# Learned estimates of DFT results for real and hypothetical materials

Task: estimate the ML-DFT (r2SCAN) result for Zr4Sc5Al3Ga3Cu3Ag4 in P4/nmm.
Answer: v_F,rms 2.9 ×10⁵ m/s

Q: What does ML-r2SCAN with HSE06 band edges give for a F self-interstitial in ZnMnF6 in R-3 (remark: further charges may be stable)?
A: The charge-state transition level (0/−) under the CBM is 2.3 eV.

Task: estimate the ML-r2SCAN+rVV10 with HSE06 band edges result for Pnma SnSe (100) on top of P4_2/mnm MgF2 (100), fit 2.
Answer: CBO (film relative to the substrate) -1.8 eV

Task: estimate the ML-r2SCAN+rVV10 result for CsGdHgS3 in Cmcm.
Answer: c-axis electron effective mass 0.4 mₑ

Q: What does ML-r2SCAN+U give for MnAs4O12 in C2?
A: The C12 is 34 GPa.

Task: estimate the ML-r2SCAN with HSE06 band edges result for a vacant Ti site in LiScTi2O6 in R3 (in the growth that favours it most) (remark: further charges may be stable).
Answer: defect formation energy at the valence band maximum (q = +2) 3.1 eV

Q: What does ML-DFT (r2SCAN) give for half-Heusler ZrPtSn?
A: The I_IR of the strongest band is 388 km/mol.

Task: estimate the ML-DFT (r2SCAN) result for YbNiSi in Pnma.
Answer: transverse sound velocity 2.5 km s⁻¹

Q: What does ML-DFT (r2SCAN) give for Ga3Si4Ir11 in Pnma?
A: The ω_p,min is 1.4 eV.

Task: estimate the ML-DFT (r2SCAN) result for YScTaHO5 in P-1.
Answer: C13 104 GPa

Task: estimate the ML-r2SCAN + spin-orbit coupling result for Zr3BrN3Cl2 in Pmmn.
Answer: linear spin-splitting coefficient of the conduction band 0.000 eV Å

Task: estimate the ML-r2SCAN+rVV10 shifted to the HSE06 gap result for SmBiOSe2 in P6_3mc.
Answer: ideal PCE at 0.5 μm absorber thickness (direct transitions only) 27 %

Task: estimate the ML-DFT (r2SCAN) result for Ca3Y2Sc3CuPt5 in Pm.
Answer: Fermi-level density of states 0.66 per eV per atom

Q: What does ML-r2SCAN+rVV10 give for the (11-20) surface of MgB4As4S in R3m?
A: The predicted surface band gap is 0.7 eV.

Q: What does ML-DFT (r2SCAN) give for the (103) surface of CaNi2Sn2 in I4/mmm?
A: The mean of the two principal surface stresses (tension positive) is 0.5 N/m.

Q: What does ML-DFT (r2SCAN) give for Sr3SeO6 in Cc?
A: The splitting between the lowest and second-lowest conduction bands is 0.9 eV.

Task: estimate the ML-DFT (r2SCAN) result for La3IrPt2Zn3 in P-62m.
Answer: reflectivity at the bottom of the spectral dip 39 %

Q: What does ML-DFT (r2SCAN) give for Pu4Be3AlCu4 in Imm2?
A: The ratio of bulk to shear moduli (K/G) is 2.1.

Q: What does ML-DFT (r2SCAN) give for Mo3Cu3Pd2 in Immm?
A: The unscreened Drude plasma frequency ħω_p is 4.8 eV.

Q: What does ML-r2SCAN+rVV10 give for Y8BiP5 in I-4?
A: The Young modulus is 111 GPa.

Q: What does ML-r2SCAN+rVV10 give for Sn20H16ClPO in P-1?
A: The hole density-of-states effective mass is 1.6 mₑ.

Q: What does ML-r2SCAN+rVV10 give for Ba23V7B3N8 in P2/m?
A: The saturation magnetic polarisation J_s is 0.01 T.

Task: estimate the ML-DFT (r2SCAN) result for Gd2OTe2 in Pnma.
Answer: Poisson's ratio ν 0.30

Q: What does ML-r2SCAN+rVV10 give for HfNI in Pmmn?
A: The highest zone-centre LO frequency is 699 cm-1.